- PdGa2Se4 (P-3m1, trigonal): ML-GW (G₀W₀@r2SCAN) estimated energy band gap 1.0 eV
- Ru (P63/mmc, hexagonal), Cu as a dilute alloying solute: ML-DFT-r2SCAN solution energy relative to the elemental solute 0.9 eV
- Au6InSn (I4/mmm, tetragonal): ML-DFT-r2SCAN incompressibility 115 GPa
- YIn2Sn3As4S6 (I-4): ML-HSE06+D3 formation enthalpy -0.6 eV per atom
- Y2CoSnTe (P3m1, trigonal): ML-r2SCAN+rVV10 G 38 GPa
- CaPaBi2 (R-3m), interstitial Bi: ML-DFT-HSE06 (remark: further charges may be stable) acceptor level (-/0) above Ev 0.6 eV
- Co2Ge3S3 (R-3, rhombohedral), O atom occupying a S lattice site: ML-r2SCAN with HSE06 band edges (remark: further charges may be stable) acceptor level (-/0) above Ev 1.1 eV
- GdFe5(021) (Imm2, orthorhombic): ML-DFT-r2SCAN workfunction 3.6 eV
- Cd5Te4S (P3m1, trigonal): ML-DFT-r2SCAN incompressibility 43 GPa
- Mo(110)–B-terminated aluminium diboride-type NbB2(0001) interface: ML-r2SCAN+rVV10 (remark: this method failed a lab check) work of separation W_sep 5.5 J/m²
- single-layer h-BN/Ta2Se interface: ML-r2SCAN+rVV10 with HSE06 band edges (remark: this method failed a lab check) electron injection barrier 2.6 eV
- Ti5MnSb3(11-22) (P63/mcm, hexagonal): ML-RPBE RPBE adsorption energy of N -2.1 eV